# Approximate values from a learned model for known or invented materials

Crystal; Space group; System; Method; Remark; Result
SiO2–Y2O3 glass (97.4 mol% SiO2, 2.6 mol% Y2O3); -; -; ML-HSE06; a learned potential made the glass; estimated gap with tail states 6.26 eV
KF(100)/PbSe(110) interface; -; -; ML-r2SCAN+rVV10 with HSE06 band edges; -; valence offset (film less substrate) -4.37 eV
Cu8In; P4/m; (111) facet; ML-r2SCAN; -; work function 4.61 eV
In2TiO5; Pnma; Cl on O's site, in the growth that favours it most; ML-r2SCAN with HSE06 band edges; further charges may be stable; formation energy with Fermi level in mid gap 0.30 eV